Compound, Symmetry, Functional, Remark, Highest phonon wavenumber at q = 0 (without LO–TO splitting) [cm^-1]
NaAsSe2, "R-3m, rhombohedral", ML-DFT-r2SCAN, without LO-TO splitting, 220
copper magnesium sulfide CuMg15S16, "I4/mmm, tetragonal", ML-r2SCAN+rVV10, without LO-TO splitting, 379
barium scandium fluoride BaSc2F8, "I-4, tetragonal", ML-DFT-r2SCAN, without LO-TO splitting, 518
iron nickel arsenide Fe3NiAs8, "P2/m, monoclinic", ML-DFT-r2SCAN, without LO-TO splitting, 325
TaSb6IrO8, Cmmm, ML-PBEsol+U, without LO-TO splitting, 771
Cs3AlTe3, P21/c, ML-r2SCAN+rVV10, without LO-TO splitting, 332
intermetallic VAu4, "I4/m, tetragonal", ML-DFT-r2SCAN, without LO-TO splitting, 177
W9O22N2, "Cmcm, orthorhombic", ML-DFT-r2SCAN, without LO-TO splitting, 1038
MgGa2TeSe3, "P1, triclinic", ML-r2SCAN+rVV10, without LO-TO splitting, 290
SrLi2Gd2NiAs3O12, "P2, monoclinic", ML-DFT-r2SCAN, without LO-TO splitting, 846
Mn3B7O13H, "R3c, rhombohedral", ML-r2SCAN+U, without LO-TO splitting, 2094
AlIn4Ga3Te3IrO24, "P1, triclinic", ML-r2SCAN+U, without LO-TO splitting, 787
intermetallic Zr2Zn16In, "P-31m, trigonal", ML-DFT-r2SCAN, without LO-TO splitting, 255
CsLaPdO3, C2/m, ML-DFT-r2SCAN, without LO-TO splitting, 619
KAg(NO3)2, C2/m, ML-DFT-r2SCAN, without LO-TO splitting, 1461
niobium molybdenum oxide Nb9MoO25, "P42/nnm, tetragonal", ML-r2SCAN+U, without LO-TO splitting, 959
InF4, C2/m, ML-r2SCAN+rVV10, without LO-TO splitting, 792
rubidium iron protactinium oxide RbFePaO5, "C2/c, monoclinic", ML-r2SCAN+U, without LO-TO splitting, 775
BaSr4O5, R-3m, ML-r2SCAN+U, without LO-TO splitting, 455
Sr2Mg6BiSb4, Cmmm, ML-r2SCAN+rVV10, without LO-TO splitting, 273
intermetallic ScAl2, "Imma, orthorhombic", ML-DFT-r2SCAN, without LO-TO splitting, 390
strontium iridium oxide Sr7Ir4O19, "P-1, triclinic", ML-r2SCANh, without LO-TO splitting, 803
HoNbO4, Pm, ML-DFT-r2SCAN, without LO-TO splitting, 821
Na2Mg3CdRu3Cl17, C2/m, ML-DFT-r2SCAN, without LO-TO splitting, 357